Na6NiF8 in Fm-3m, No. 225
functional: ML-r2SCAN+U
remark: without LO-TO splitting
top zone-centre optical mode: 409 cm^-1

Ba2BiO2(PO4) in Pnma
functional: ML-r²SCAN
remark: without LO-TO splitting
top zone-centre optical mode: 1065 cm^-1

Tb2MgMnO6 in P21/c, No. 14
functional: ML-r2SCANh
remark: without LO-TO splitting
top zone-centre optical mode: 688 cm^-1

Sc2TiO5 in Cm, No. 8
functional: ML-r2SCAN0
remark: without LO-TO splitting
top zone-centre optical mode: 778 cm^-1

K3PdIn3O8 in R-3m, No. 166
functional: ML-r²SCAN
remark: without LO-TO splitting
top zone-centre optical mode: 547 cm^-1

La3Po3O11 in Pn-3, No. 201
functional: ML-r²SCAN
remark: without LO-TO splitting
top zone-centre optical mode: 601 cm^-1

Ag2InCoO4 in P-3m1, No. 164
functional: ML-r2SCANh
remark: without LO-TO splitting
top zone-centre optical mode: 680 cm^-1

Ga7AsN8 in Cm, No. 8
functional: ML-r2SCAN+rVV10
remark: without LO-TO splitting
top zone-centre optical mode: 755 cm^-1